Estimates from a network trained on simulations for known or invented materials (not first-principles results):

ML-DFT-r2SCAN predicts that amorphous Al58Sc34Si8 oxide (remark: a learned potential made the glass) has a formation energy of -3.29 eV per atom.
ML-DFT-HSE06 gives a (100)-oriented β-CsSnI3 surface (from the bulk band edges) an ionisation energy of 4.62 eV.
ML-r²SCAN+rVV10 with HSE06 band edges predicts that Cmcm ZrTe5 (021) on P-3m1 La2O3 (0001) (remark: this method failed a lab check) has an n-type Schottky barrier height of 3.03 eV.
ML-r²SCAN with HSE06 band edges gives Nb on Ti's site in TiO2 (Pbcn) (in the growth that favours it most) (remark: further charges may be stable) a ΔHf (EF = E_VBM + Eg/2) of -0.49 eV.
ML-HSE06+D3 gives BeGeAs2 (C2/c, monoclinic) a ΔHf of -0.12 eV per atom.
ML-r²SCAN+rVV10 gives amorphous Ge–As–Te–S (17 at.% Ge, 7 at.% As, 56 at.% Te and 20 at.% S) (remark: a learned potential made the glass) a formation energy of -0.01 eV per atom.
ML-r²SCAN+rVV10 with HSE06 band edges gives F-43m ScPdSb (100) grown on P6_3/mmc WS2 (0001) a valence band discontinuity ΔEv (positive if higher in the film) of 1.28 eV.
ML-DFT-r2SCAN predicts that CuSnSbPd9 (R3m, rhombohedral) has a predicted energy gap of 0.00 eV.
ML-r²SCAN+rVV10 gives monolayer WSSe (S side down) on Zn(0001) an unrelaxed work of separation W_sep of 0.45 J/m².
ML-r²SCAN+U predicts that Cu2CoGa2O6 (C2/m) has a hole mass of 5.0 m_e.
ML-r²SCAN+rVV10 predicts that TlInP2 (P-4m2, tetragonal) has a ΔHf of -0.11 eV per atom.
ML-r²SCAN+U+rVV10 gives KTlPuCl6 (P1, triclinic) a predicted energy gap of 1.26 eV.
ML-r²SCAN+U predicts that CoCl2·H2O (Pna2_1, orthorhombic) has a predicted energy gap of 3.36 eV.
ML-DFT-r2SCAN predicts that a neutral missing Sn atom in BaAuSn3 (I4mm, tetragonal) (Sn-rich conditions) has a formation energy of 0.71 eV.
ML-r²SCAN+U gives PdCr2F8 (P-1) a G of 31.4 GPa.
ML-DFT-r2SCAN predicts that a (100)-oriented MgZnBeO3 surface (Pca2_1, orthorhombic) (from the bulk band edges) has an ionisation energy of 6.17 eV.